Values estimated by a neural network for materials that may not exist (not calculations).

With ML-r²SCAN+rVV10 with HSE06 band edges, we obtain for the AlGa3N4(010) [Cm] [wurtzite (11-20)]/CuGaSe2(110) [I-42d] interface, coincidence cell 3 a valence offset (film less substrate) of -1.41 eV.

Calculations on the BP(110) [F-43m]/Cs2O(0001) [R-3m] interface with ML-r²SCAN+rVV10 with HSE06 band edges yield a valence offset (film less substrate) of -0.56 eV.